ML-r2SCAN+rVV10 predicts that amorphous Si68Ni23Ti9 oxide (remark: a learned potential made the glass) has a formation energy of -2.80 eV/atom.
ML-r2SCAN+rVV10 gives tantalum aluminum hafnium oxide glass (Al/(Ta+Al+Hf) = 0.32, Hf/(Ta+Al+Hf) = 0.18) (remark: a learned potential made the glass) a formation energy of -3.19 eV/atom.
ML-r2SCAN+rVV10 gives aluminum tantalum hafnium oxide glass (Ta/(Al+Ta+Hf) = 0.35, Hf/(Al+Ta+Hf) = 0.17) (remark: a learned potential made the glass) a formation energy of -3.22 eV/atom.
ML-r²SCAN predicts that W-Na-Nb glass (13 at.% Na and 6 at.% Nb, balance W) (remark: a learned potential made the glass) has a formation energy of 0.57 eV/atom.
ML-r2SCAN+rVV10 predicts that Si-As-Se-Te glass (26 at.% As, 26 at.% Se and 14 at.% Te, balance Si) (remark: a learned potential made the glass) has a formation energy of -0.09 eV/atom.
ML-r2SCAN+rVV10 predicts that tin niobium oxide glass (Nb/(Sn+Nb) = 0.27) (remark: a learned potential made the glass) has a formation energy of -2.05 eV/atom.
ML-r2SCAN+rVV10 predicts that amorphous La33Ag20Sb3Se44 (remark: a learned potential made the glass) has a formation energy of -1.35 eV/atom.
ML-r2SCAN+rVV10 predicts that Te-Se-In glass (31 at.% Se and 17 at.% In, balance Te) (remark: a learned potential made the glass) has a formation energy of -0.15 eV/atom.
ML-r2SCAN+rVV10 gives N-O glass (34 at.% O, balance N, density 2.151 g/cm³) (remark: a learned potential made the glass) a formation energy of -0.26 eV/atom.
ML-r2SCAN+rVV10 predicts that Se-Ge-Ga glass (26 at.% Ge and 13 at.% Ga, balance Se) (remark: a learned potential made the glass) has a formation energy of -0.32 eV/atom.
ML-r2SCAN+rVV10 gives Te-Ge-As-Sb glass (26 at.% Ge, 11 at.% As and 5 at.% Sb, balance Te) (remark: a learned potential made the glass) a formation energy of 0.07 eV/atom.
ML-r²SCAN predicts that amorphous Ti48B31N9Co12 (remark: a learned potential made the glass) has a formation energy of -0.61 eV/atom.
ML-r2SCAN+rVV10 gives Hf/Si-doped ZrO$_2$ glass (11 cation % Hf and 5 cation % Si) (remark: a learned potential made the glass) a formation energy of -3.64 eV/atom.
ML-r²SCAN predicts that Fe-B-Ti glass (25 at.% B and 9 at.% Ti, balance Fe) (remark: a learned potential made the glass) has a formation energy of -0.05 eV/atom.
ML-r2SCAN+rVV10 predicts that amorphous Si59Y25Ti16 oxide (remark: a learned potential made the glass) has a formation energy of -3.25 eV/atom.
ML-r2SCAN+rVV10 predicts that amorphous C59H25Si16 at 2.154 g/cm³ (remark: a learned potential made the glass) has a formation energy of 0.30 eV/atom.
ML-r²SCAN gives Ni-Zr-Si glass (37 at.% Zr and 5 at.% Si, balance Ni) (remark: a learned potential made the glass) a formation energy of -0.39 eV/atom.
ML-r2SCAN+rVV10 predicts that Se-Sb-S-Ge glass (21 at.% Sb, 10 at.% S and 7 at.% Ge, balance Se) (remark: a learned potential made the glass) has a formation energy of -0.11 eV/atom.
ML-r2SCAN+rVV10 gives Te-Se-Ge glass (39 at.% Se and 18 at.% Ge, balance Te) (remark: a learned potential made the glass) a formation energy of -0.03 eV/atom.
ML-r2SCAN+rVV10 predicts that B-H-Hf-Si glass (12 at.% H, 11 at.% Hf and 3 at.% Si, balance B, density 2.004 g/cm³) (remark: a learned potential made the glass) has a formation energy of -0.07 eV/atom.
ML-r2SCAN+rVV10 gives Ni-N-C glass (11 at.% N and 3 at.% C, balance Ni, density 2.309 g/cm³) (remark: a learned potential made the glass) a formation energy of 0.27 eV/atom.
ML-r²SCAN gives amorphous Fe69Co15Sr7P9 (remark: a learned potential made the glass) a formation energy of 0.00 eV/atom.
ML-r²SCAN predicts that Fe-B-Co glass (15 at.% B and 6 at.% Co, balance Fe) (remark: a learned potential made the glass) has a formation energy of 0.05 eV/atom.
ML-r2SCAN+rVV10 predicts that boron silicon titanium oxide glass (Si/(B+Si+Ti) = 0.18, Ti/(B+Si+Ti) = 0.11) (remark: a learned potential made the glass) has a formation energy of -2.69 eV/atom.